In place of calculations or measurements, all entries below give a machine-learned model's estimate of what the named method would yield. Some random noise has been added.

Applied to Be on Zr's site next to interstitial Fe in monoclinic ZrO2 (P21/c), surrogate HSE06 gives the binding energy (positive if they attract) (between neutral defects) as 5.7 eV.
We report the surrogate HSE06 binding energy (positive means attraction) for neutral defects for the Ag_i-Ru_i associate in alpha-Al2O3 as -0.3 eV.
Evaluating the E_bind for neutral defects (> 0 is attractive) for Br on O's site next to interstitial B in wurtzite ZnO (P63mc) with surrogate HSE06 gives -1.03 eV.
The binding energy (neutral pair from neutral constituents, positive if bound) for Ca on Ge's site next to interstitial Ag in rutile GeO2 (P42/mnm), according to surrogate HSE06, is about 4.27 eV.
